Estimates, from a fitted model

Columns: ML-estimated average atomic volume [Å³]; ML-estimated bulk modulus K [GPa]; ML-estimated thermal conductivity [W/(m K)]; ML-estimated shear modulus [GPa]; ML-estimated highest phonon frequency [meV]
C6H6BO4I, 12.33, 10.6, 1.86, 6.4, 447
Mo4Hg8K5O16F13, 15.84, 46.3, 0.81, 17.9, 111
YPd2, 18.25, 127, 24.0, 46.4, 28.5
LiH8C5MoMgO3 (P-1, triclinic), 9.89, 24.6, 2.28, 15.1, 347
Ba4Ta2Br4F5, 24.5, 36.3, 1.46, 18.2, 44.1
Cu3Zn4LuO12, 10.31, 167, 3.57, 69, 79.9
CsPr0.36La0.64P4O12, 14.88, 44.6, 1.58, 24.6, 154
Mo2CuH4O9, 11.24, 40.3, 2.06, 21.3, 323
NaRh6H2OF6, 11.58, 93, 2.29, 30.5, 151
V6CdTa2O21, 15.63, 65, 2.70, 30.6, 128
Bi5Cu4O10, 15.28, 61, 1.64, 26.9, 76.3
RbS2NO4F2, 16.27, 12.2, 0.93, 7.0, 184
Ru3Nb3C, 14.09, 284, 7.1, 110, 69.2
TiH10F6O4, 9.18, 17.2, 1.72, 10.4, 355
InCdPTe, 29.1, 54, 3.97, 21.8, 37.4
Pr2NdBrO6, 15.38, 117, 1.43, 48.9, 80.5
Hg6MnLu6Se16, 26.3, 55, 0.91, 20.1, 29.1
NaEuAs0.96P0.04S4, 24.0, 31.0, 1.14, 13.6, 52.9
HfRb2Br2Cl4, 30.8, 14.8, 0.68, 8.4, 38.2
K3Cu2O4, 17.02, 42.9, 2.56, 17.1, 83.6
Fe3K3HBr10, 27.8, 16.6, 0.74, 8.2, 62.2
Ag2InLu, 20.0, 86, 35.5, 30.4, 18.6
CoH12Cl6N3, 12.38, 17.5, 1.52, 9.3, 326
InNaF4, 12.60, 63, 2.92, 26.8, 57.4